- Mo$_{3}$Te$_{2}$Se$_{4}$ (No. 156), (01-12) surface plane: ML-r²SCAN+rVV10 surface energy per unit area 1.15 J/m²
- ordered Hf$_{0.5}$Ti$_{0.5}$Ga$_{4}$ (No. 44): ML-rev-vdW-DF2 estimated bandgap 0.00 eV
- NbCr$_{2}$/3C-SiC(110) Schottky junction: ML-r²SCAN with HSE06 band edges (remark: this method failed a lab check) Schottky barrier height for electrons 0.42 eV
- Zn$_{3}$Sn$_{4}$VSi$_{16}$O$_{48}$ (No. 3): ML-HSE06 estimated bandgap 3.04 eV
- NaGdSiO4·H2O (Pna21): ML-r2SCAN hole effective mass m$_{p}$* 8.5 m_0
- Al0.1875Ga0.8125As/Ge on AlAs0.1875Sb0.8125(001): ML-HSE06 with spin–orbit coupling (remark: this method failed a lab check) CBO (second layer − the first layer) -0.18 eV
- Ta(110) on W-ended WC(0001) (tungsten carbide structure): ML-r²SCAN+rVV10 (remark: this method failed a lab check) reversible work per unit area to separate the interface into two free surfaces 5.60 J/m²
- W-Zn-O glass (cation ratio W:Zn = 92:8): ML-r2SCAN (remark: a learned potential made the glass) total dielectric constant (electronic + ionic) 11.6
- InSbSe$_{3}$ (No. 62), antimony vacancy (V$_\text{Sb}$): ML-r²SCAN with HSE06 band edges (remark: further charges may be stable) (0/-) charge transition level above the VBM 0.54 eV
- Mn$_{2}$Ti$_{7}$O$_{15}$ (No. 11), (10-2) surface plane: ML-RPBE hydrogen adsorption energy calculated with the RPBE functional 0.05 eV
- glassy Mo-Ti-Hf (13 at.% Ti and 6 at.% Hf, balance Mo): ML-r2SCAN (remark: a learned potential made the glass; the modulus is about 15% above a fully relaxed glass's) E-modulus 142 GPa
- Sr$_{2}$MgGe$_{2}$O$_{7}$ (No. 113): ML-r2SCAN orientation-averaged linear expansion coefficient α(300 K) 10.1 10⁻⁶/K
- YNi$_{2}$GaSi (No. 129), (001) surface plane: ML-RPBE nitrogen adsorption energy calculated with the RPBE functional -1.06 eV
- aluminum oxyfluoride (No. 62), (201) surface plane, from the bulk band edges: ML-HSE06 E$_{vac}$ − E$_{VBM}$ 10.62 eV
- glassy Ni-W-P-B (31 at.% W, 17 at.% P and 16 at.% B, balance Ni): ML-r2SCAN (remark: a learned potential made the glass) volumetric mass density 11.82 g cm⁻³
- CaAlNbO$_{6}$ (No. 149): ML-r2SCAN m$_{e}$* 2.68 m_0
- V$_{6}$MoRh$_{5}$ (No. 10), (20-1) surface plane: ML-r2SCAN surface energy per unit area 2.57 J/m²
- CdAl2SiP4 (P-1): ML-r²SCAN+rVV10 K$_{0}$ 87 GPa
- FrNiO$_{2}$ (No. 64), oxygen vacancy (V$_\text{O}$): ML-r²SCAN with HSE06 band edges (remark: further charges may be stable) (0/-) charge transition level above the VBM 2.13 eV
- FeAs$_{3}$(PSe$_{4}$)$_{4}$ (No. 19): ML-r²SCAN+U estimated bandgap 1.07 eV
- Y$_{3}$Zr$_{2}$Al$_{3}$Rh$_{3}$ (No. 216): ML-r2SCAN estimated bandgap 0.00 eV
- Fd-3m YNi$_{2}$(110) covered by I-43m Pd$_{16}$S$_{7}$(110): ML-r²SCAN+rVV10 (remark: this method failed a lab check) work per unit area to separate the interface into two free surfaces 3.91 J/m²
- In7ScSb8 (F-43m), Mg on Sc's site: an ML model of the study of a defect (r²SCAN+rVV10, against HSE06's band edges) (remark: further charges may be stable) formation energy of the defect with the Fermi level at mid-gap, under growth conditions that favour it 0.08 eV
- Ba3AlZn3 (Imm2): ML-r²SCAN+rVV10 E$_{f}$ -0.19 eV/atom
- Al-Sn-Zr-O glass (cation ratio Al:Sn:Zr = 80:15:5): ML-r²SCAN+rVV10 (remark: a learned potential made the glass) E-modulus 160 GPa
- In0.375Ga0.625As0.75P0.25/Hg0.0625Zn0.9375Se0.125Te0.875 on GaSb(001): ML-HSE06 with spin–orbit coupling (remark: this method failed a lab check) VBO (first layer − the second layer) 0.25 eV
- SiSb$_{3}$AsS$_{8}$ (No. 2), pair of As_Sb and Sb_As antisite defects, charge: 0: ML-r²SCAN+rVV10 site-exchange energy for two neighboring atoms 0.20 eV
- amorphous Co78Ti10Al9Si3: ML-r2SCAN (remark: a learned potential made the glass) volumetric mass density 7.71 g cm⁻³
- monolayer ZrSe2 on Zr(0001): ML-r²SCAN+rVV10 unrelaxed work of adhesion 2.46 J/m²
- Ni2Ge on ZnO(0001): ML-r²SCAN with HSE06 band edges (remark: this method failed a lab check) Schottky barrier height for electrons 0.18 eV
- AgNbO$_{3}$/KTaO$_{3}$ grown on AgNbO$_{3}$(001): an ML model of a dielectric-dependent hybrid with spin–orbit coupling (remark: this method failed a lab check) CBO (second layer − the first layer) 0.60 eV
- monolayer BiOI on Os(10-10): ML-r²SCAN+rVV10 with HSE06 band edges (remark: this method failed a lab check) Schottky barrier height for electrons -0.44 eV